ScCr2Ge (Fm-3m), (110) surface by ML-RPBE -> adsorption energy of COOH by RPBE -2.0 eV
KN3(100)/CaO(100) junction by ML-r2SCAN+rVV10 with HSE06 band edges -> valence offset (film less substrate) -0.8 eV
NaNbO3–LaLuO3 heterointerface, pseudomorphic on Sr0.5Pb0.5HfO3(001) by an ML model of a dielectric-dependent hybrid with spin–orbit coupling (remark: this method failed a lab check) -> hole barrier from the first layer into the second 0.0 eV
Br4CrNa2 (R-3c, no. 167) by ML-r2SCAN+U+rVV10 -> mean electron effective mass 4 electron masses